Machine-learning estimates, not calculations

Formula & Theory & Remark & Work of separation [J/m²] \\
\hline
P63/mmc Sc2O2S(0001) on Pnma SrGd2O4(100) & ML-predicted r²SCAN+rVV10 & - & 0.79 \\
R3m GeTe(11-20) on Pnma ScAlO3(001) & ML-predicted r²SCAN+rVV10 & - & 0.59 \\
B-terminated aluminium diboride-structured AlB2(0001)–Nb(110) interface & ML-predicted r²SCAN+rVV10 & this method has passed no lab check, and failed one on pairs that react & 5.07 \\
P42/mnm TaO2(110) on Pm-3m Cu3Au(110) & ML-predicted r²SCAN+rVV10 & - & 1.45 \\
I4/mmm CsAuCl3(112) on Pm-3m BaZrO3(110) & ML-predicted r²SCAN+rVV10 & - & 0.68 \\
Pnma CuSbS2(001) on Fm-3m NaBr(100) & ML-predicted r²SCAN+rVV10 & - & 0.25 \\
Fd-3m NdPt2(110) on P42/mnm RuO2(100) & ML-predicted r²SCAN+rVV10 & - & 3.4 \\
P63/m Nb3Te4(10-10) on I4/mmm NbGa3(001) & ML-predicted r²SCAN+rVV10 & - & 1.45 \\
P63/mmc Mg(10-10) on Pm-3m Ca3SnO(110) & ML-predicted r²SCAN+rVV10 & this method failed a lab check: work of separation & 0.81 \\
Pnnm OsP2(010) on I-42d MgSiAs2(100) & ML-predicted r²SCAN+rVV10 & - & 1.77 \\
P213 PtAl(110) on F-43m InAs(110) & ML-predicted r²SCAN+rVV10 & this method failed a lab check: work of separation & 1.68 \\